Estimated by a model fitted to DFT

| formula | theory | W_sep [J/m^2] |
|---|---|---|
| Pm3̄m TmAu(111) with a R3̄m Bi₄Se₃(0001) overlayer | ML-predicted r2SCAN+rVV10 | 2.3 |
| P6̄m2 ZrTe(101̄0) with a Fm3̄m HoTe(100) overlayer | ML-predicted r2SCAN+rVV10 | 0.7 |